Surrogate-model predictions

| Crystal | Functional | Remark | Work of separation [J/m²] |
|---|---|---|---|
| Cu(001) on GeO2(100) (rutile structure) | ML-estimated r²SCAN+rVV10 | this method failed a lab check: a work of adhesion's change between two substrates | 0.88 |
| rutile IrO₂(101)/MAX-phase Zr₂InN(0001) interface | ML-estimated r²SCAN+rVV10 | - | 6.13 |
| L10 MnPt(001)/cubic SrHg(100) interface | ML-estimated r²SCAN+rVV10 | - | 2.61 |
| Cmcm La3TaO7(001) on R3m GeTe(11-20) | ML-estimated r²SCAN+rVV10 | - | 0.76 |